Machine-learning estimates for possibly hypothetical materials

ML-r2SCAN meta-GGA run on Sc₃In₄Ga₂Rh₃ (space group P4/mmm, No. 123) finished: Poisson ratio = 0.309